Machine-learning estimates, not calculations

| Crystal | Space group | Case | Functional | Remark | Result |
|---|---|---|---|---|---|
| wurtzite GaN | - | N vacancy defect next to an interstitial Cu atom | ML-predicted HSE06 hybrid DFT | - | binding energy (positive if they attract) (v_N(+1) + Cu_i(+1) → v_N–Cu_i(+2)) 0.65 eV |
| bixbyite Sc2O3 | - | Cu replacing Sc next to Ga replacing Sc | surrogate HSE06 hybrid DFT | - | binding energy (positive if they attract) (Fermi level at the conduction band's bottom) -0.45 eV |
| zinc-blende InP | F-43m | Na on In's site next to Si on In's site | ML-estimated HSE06 hybrid DFT | - | binding energy (positive if they attract) (Na_In(-1) + Si_In(+1) → Na_In–Si_In(0)) 0.58 eV |
| β-Ga2O3 | C2/m | interstitial Co next to interstitial Fe | ML-estimated HSE06 hybrid DFT | shallow levels aren't counted | transition level above valence band (+2/+1) 3.3 eV |